* Ba0.5Sr0.5TiO3/LaGaO3 on BaTiO3(001): an ML model of a dielectric-dependent hybrid+SOC (remark: this method failed a lab check) CBO (second layer relative to the first layer) 1.89 eV
* interface of Pb0.5Sr0.5HfO3 with Ag0.5K0.5NbO3 (substrate: SrZr0.5Hf0.5O3(001)): an ML model of a dielectric-dependent hybrid+SOC (remark: this method failed a lab check) CBO (second layer relative to the first layer) -2.01 eV
* β-Al1.25In0.5Ga0.25O3/β-Al1.5In0.25Ga0.25O3 on β-Al0.25Ga1.75O3(010): an ML model of a dielectric-dependent hybrid+SOC (remark: this method failed a lab check) CBO (second layer relative to the first layer) 0.61 eV
* interface of β-AlGa0.5In0.5O3 with β-Ga1.25Al0.75O3 (substrate: β-Al0.25Ga1.75O3(001)): an ML model of a dielectric-dependent hybrid+SOC (remark: this method failed a lab check) CBO (second layer relative to the first layer) 0.53 eV
* interface of KNb0.5Ta0.5O3 with Y0.5Bi0.5Ga0.75Lu0.25O3 (substrate: SrTiO3(001)): an ML model of a dielectric-dependent hybrid+SOC (remark: this method failed a lab check) CBO (second layer relative to the first layer) 1.88 eV
* interface of SrTiO3 with AgTaO3 (substrate: NdScO3(001)): an ML model of a dielectric-dependent hybrid+SOC (remark: this method failed a lab check) CBO (second layer relative to the first layer) 0.14 eV
* interface of PbSnO3 with Ba0.5Ca0.5Zr0.25Hf0.75O3 (substrate: BaZrO3(001)): an ML model of a dielectric-dependent hybrid+SOC (remark: this method failed a lab check) CBO (second layer relative to the first layer) 2.11 eV
* interface of Bi0.5La0.5ScO3 with KTaO3 (substrate: KTaO3(001)): an ML model of a dielectric-dependent hybrid+SOC (remark: this method failed a lab check) CBO (second layer relative to the first layer) -1.04 eV
* interface of β-In0.25Al0.75GaO3 with β-AlGaO3 (substrate: β-Al0.5Ga1.5O3(010)): an ML model of a dielectric-dependent hybrid+SOC (remark: this method failed a lab check) CBO (second layer relative to the first layer) 0.62 eV
* interface of PbSnO3 with PbZrO3 (substrate: PrScO3(001)): an ML model of a dielectric-dependent hybrid+SOC (remark: this method failed a lab check) CBO (second layer relative to the first layer) 0.60 eV
* SrHfO3/CaHfO3 on Ba0.5Ca0.5TiO3(001): an ML model of a dielectric-dependent hybrid+SOC (remark: this method failed a lab check) CBO (second layer relative to the first layer) 0.47 eV
* β-Al0.5In0.5GaO3/β-AlIn0.25Ga0.75O3 on β-Al0.5In0.25Ga1.25O3(−201): an ML model of a dielectric-dependent hybrid+SOC (remark: this method failed a lab check) CBO (second layer relative to the first layer) 0.48 eV
* β-AlIn0.25Ga0.75O3/β-Ga2O3 on β-Al0.5Ga1.5O3(−201): an ML model of a dielectric-dependent hybrid+SOC (remark: this method failed a lab check) CBO (second layer relative to the first layer) -0.62 eV
* interface of β-Ga0.5Al1.5O3 with β-Ga1.25Al0.75O3 (substrate: β-In0.25Ga1.75O3(001)): an ML model of a dielectric-dependent hybrid+SOC (remark: this method failed a lab check) CBO (second layer relative to the first layer) -0.62 eV
* interface of LaGaO3 with Sr0.5Ba0.5HfO3 (substrate: CaSnO3(001)): an ML model of a dielectric-dependent hybrid+SOC (remark: this method failed a lab check) CBO (second layer relative to the first layer) -0.07 eV
* interface of β-In0.5Al1.5O3 with β-Ga0.5Al1.5O3 (substrate: β-Al0.25Ga1.75O3(−201)): an ML model of a dielectric-dependent hybrid+SOC (remark: this method failed a lab check) CBO (second layer relative to the first layer) 0.25 eV
* β-Al0.25In0.5Ga1.25O3/β-Al0.75In0.25GaO3 on β-AlGaO3(−201): an ML model of a dielectric-dependent hybrid+SOC (remark: this method failed a lab check) CBO (second layer relative to the first layer) 0.63 eV
* interface of BiScO3 with LaAlO3 (substrate: Sr0.5Ca0.5Zr0.75Ti0.25O3(001)): an ML model of a dielectric-dependent hybrid+SOC (remark: this method failed a lab check) CBO (second layer relative to the first layer) 1.03 eV
* β-Al0.25Ga1.75O3/β-Al0.75In0.5Ga0.75O3 on β-InGaO3(−201): an ML model of a dielectric-dependent hybrid+SOC (remark: this method failed a lab check) CBO (second layer relative to the first layer) 0.27 eV
* interface of Y0.5La0.5InO3 with BaZrO3 (substrate: BaHf0.25Ti0.75O3(001)): an ML model of a dielectric-dependent hybrid+SOC (remark: this method failed a lab check) CBO (second layer relative to the first layer) -0.03 eV
* LaInO3/BaTiO3 on SrZr0.75Sn0.25O3(001): an ML model of a dielectric-dependent hybrid+SOC (remark: this method failed a lab check) CBO (second layer relative to the first layer) -1.57 eV
* interface of β-Ga0.75Al1.25O3 with β-Ga0.5Al1.5O3 (substrate: β-Ga2O3(001)): an ML model of a dielectric-dependent hybrid+SOC (remark: this method failed a lab check) CBO (second layer relative to the first layer) 0.16 eV
* interface of β-Al0.25In0.25Ga1.5O3 with β-AlGa0.75In0.25O3 (substrate: β-Ga2O3(010)): an ML model of a dielectric-dependent hybrid+SOC (remark: this method failed a lab check) CBO (second layer relative to the first layer) 0.63 eV
* interface of CaSn0.25Hf0.75O3 with Pb0.5Ba0.5TiO3 (substrate: Sr0.5Pb0.5Zr0.5Ti0.5O3(001)): an ML model of a dielectric-dependent hybrid+SOC (remark: this method failed a lab check) CBO (second layer relative to the first layer) -2.76 eV